Surrogate-model predictions

{"compound": "HfZrO4", "space_group": "Pc, no. 7", "system": "Sc–Mn defect pair (ScZr–MnZr), an ordered alloy", "method": "ML-predicted hybrid DFT (HSE06)", "remark": "shallow levels aren't counted", "(3-/4-) thermodynamic transition level above the valence band edge [eV]": 4.78}
{"compound": "cubic BAs", "space_group": "F-43m", "system": "interstitial Li next to interstitial Mn", "method": "ML-hybrid DFT (HSE06)", "remark": "shallow levels aren't counted", "(+/0) thermodynamic transition level above the valence band edge [eV]": 1.65}
{"compound": "alpha-Al2O3", "system": "K–Si defect pair (K_i–Si_Al)", "method": "ML-hybrid DFT (HSE06)", "remark": "shallow levels aren't counted", "(2+/0) thermodynamic transition level above the valence band edge [eV]": 6.19}
{"compound": "beta-Si3N4", "space_group": "P63/m", "system": "Ge on Si's site next to Nb on Si's site", "method": "estimated hybrid DFT (HSE06)", "remark": "shallow levels aren't counted", "(2-/3-) thermodynamic transition level above the valence band edge [eV]": 5.32}
{"compound": "m-HfO2", "system": "Sr–Se defect pair (SrHf–SeO)", "method": "ML-hybrid DFT (HSE06)", "remark": "shallow levels aren't counted", "(4+/2+) thermodynamic transition level above the valence band edge [eV]": 1.28}
{"compound": "wurtzite GaN", "system": "F–As defect pair (FN–AsN)", "method": "surrogate hybrid DFT (HSE06)", "remark": "shallow levels aren't counted", "(2+/0) thermodynamic transition level above the valence band edge [eV]": 2.37}
{"compound": "hafnon (HfSiO4)", "system": "Ti–Ni defect pair (TiSi–NiHf)", "method": "ML-hybrid DFT (HSE06)", "remark": "shallow levels aren't counted", "(3-/4-) thermodynamic transition level above the valence band edge [eV]": 6.59}
{"compound": "bixbyite Y2O3", "system": "Ca on Y's site next to Mn on Y's site", "method": "ML-estimated hybrid DFT (HSE06)", "remark": "shallow levels aren't counted", "(2-/3-) thermodynamic transition level above the valence band edge [eV]": 5.57}
{"compound": "bixbyite In2O3", "space_group": "Ia-3, no. 206", "system": "Zn–Ni defect pair (ZnIn–NiIn)", "method": "estimated hybrid DFT (HSE06)", "remark": "shallow levels aren't counted", "(-/2-) thermodynamic transition level above the valence band edge [eV]": 1.73}
{"compound": "diamond-cubic Ge", "space_group": "Fd-3m", "system": "Cd on Ge's site next to Lu on Ge's site", "method": "ML-predicted hybrid DFT (HSE06)", "remark": "shallow levels aren't counted", "(0/-) thermodynamic transition level above the valence band edge [eV]": 0.16}
{"compound": "monoclinic ZrO2", "system": "Cl–Y defect pair (Cl_i–Y_Zr)", "method": "estimated hybrid DFT (HSE06)", "remark": "shallow levels aren't counted", "(2+/+) thermodynamic transition level above the valence band edge [eV]": 0.52}
{"compound": "rutile TiO2", "system": "vanadium interstitial defect paired with an As dopant on a Ti site", "method": "ML-predicted hybrid DFT (HSE06)", "remark": "shallow levels aren't counted", "(4+/3+) thermodynamic transition level above the valence band edge [eV]": 2.02}